Machine-learning estimates, not calculations

cubic ZrRu(110)/trigonal Ni2In3(01-11) interface
functional: surrogate r2SCAN+rVV10
ideal work of separation: 2.66 J m-2

trigonal BaMg2Sb2(0001)/trigonal GeO2(10-11) interface
functional: surrogate r2SCAN+rVV10
ideal work of separation: 1.9 J m-2

Pnma Ir3Si4(100) on P4/mmm FeNi(100)
functional: surrogate r2SCAN+rVV10
ideal work of separation: 4.2 J m-2

P42/n Hf3Ge(100) on Pna21 CdP2(100)
functional: surrogate r2SCAN+rVV10
remark: this method failed a lab check: work of separation
ideal work of separation: 2.33 J m-2

Fd-3m LaMg2(110) on R-3m RbHoO2(0001)
functional: surrogate r2SCAN+rVV10
remark: this method failed a lab check: work of separation
ideal work of separation: 0.25 J m-2

trigonal SiO2(10-11)/tetragonal ZnP2(001) interface
functional: surrogate r2SCAN+rVV10
ideal work of separation: 1.69 J m-2

perovskite GdScO3(110)/perovskite YScO3(110) interface
functional: surrogate r2SCAN+rVV10
ideal work of separation: 3.99 J m-2

hexagonal NbN(10-10)/monoclinic Zn2V2O7(110) interface
functional: surrogate r2SCAN+rVV10
remark: this method failed a lab check: work of separation
ideal work of separation: 0.95 J m-2

Im-3m Cr(110) on I4/mmm In(101)
functional: surrogate r2SCAN+rVV10
ideal work of separation: 2.37 J m-2

CrB-type NiB(010)/NaCl-type NaH(100) interface
functional: surrogate r2SCAN+rVV10
remark: this method failed a lab check: work of separation
ideal work of separation: 0.87 J m-2

rock-salt NiO(100)/chalcopyrite MgGeP2(001) interface
functional: surrogate r2SCAN+rVV10
ideal work of separation: 0.73 J m-2

cubic ScAl3(100)/TiSi2(010) [Cmcm] interface
functional: surrogate r2SCAN+rVV10
ideal work of separation: 2.95 J m-2